Surrogate-model predictions

film of CuGaSe2(101) on Ba2HfS4(110) by estimated r2SCAN+rVV10 => work per unit area to separate the interface into two free surfaces 0.7 J/m2
film of TmMg(100) on YbHg(110) by estimated r2SCAN+rVV10 => work per unit area to separate the interface into two free surfaces 2.2 J/m2
film of Hf5Te4(100) on Nb3Ge(100) by estimated r2SCAN+rVV10 => work per unit area to separate the interface into two free surfaces 2.6 J/m2
film of CoSi2(111) on Hf2Te(001) by estimated r2SCAN+rVV10 => work per unit area to separate the interface into two free surfaces 1.6 J/m2